Estimates, from a fitted model

For each compound: ML-estimated volume per atom [Å³/atom]; ML-estimated melting point [K]
monoclinic Ag7S2N2F5 (C2/c) is 15.9 698
orthorhombic rubidium chromium indium oxide (RbCr2InO8) (Pnna) is 16.8 1078
K3ErSe3O12 is 16.1 975
copper lutetium silicide (CuLuSi2) is 16.4 1498
CaAgNO4 is 13.2 852
ErB2Ni3 is 11.2 1818
K2TeC2 is 27 920
aluminum nickel boride (Al3Ni20B6) is 9.8 1444
barium gallium carbide (BaGa4C4) is 15.5 1376
SrCoPO4F is 12.3 1455
Sr4NaB10ClO18F2 is 11.7 1441
Te3Pb2WO11 is 15.4 1067
HgTe0.94Se0.06 is 33 901
monoclinic BiSe6ClF6 (P2/c) is 22 535
europium nickel boride (EuNi3B) is 12.8 1451
CsBOF2 is 18.0 717
CsEr(MoBr4)2 is 34 774
H3HgCl2O4F2 is 14.1 332
strontium mercury arsenide (Sr2HgAs2) is 28 1355
intermetallic PrLaGa is 30 1265
AlC3NSnSCl5 is 25 495
ReCu5H4Au13O5 is 14.4 936
neodymium bismuth sulfide (NdBiS3) is 24 1410
monoclinic calcium samarium gallium oxide (CaSm2GaO6) (P2_1/c) is 12.7 2123
strontium lanthanum iron fluoride (SrLaFe2F6) is 14.2 1334
Li4Cu4Cl10O is 19.1 643
La0.8Nd0.2Cu3Mn4O12 is 9.8 1617
RbPbCO3F is 17.0 942
rhombohedral yttrium gold fluoride (YAu3F12) (R-3c) is 15.4 630
LaPF8 is 14.7 625
Ni3H9C2Br2N4 is 11.3 752
H6OP2 is 11.9 282